## Mn5Au [Amm2]
ML-DFT (r2SCAN) results
elastic constant (C66): 69 GPa

## Bi2Zr5O13 [P-1]
ML-DFT (r2SCAN) results
elastic constant (C66): 70 GPa

## Sr4ZnNi3O8 [C2/m]
ML-DFT (r2SCAN) results
elastic constant (C66): 65 GPa

## La2AlSnN [P4/mmm]
ML-DFT (r2SCAN) results
elastic constant (C66): 44 GPa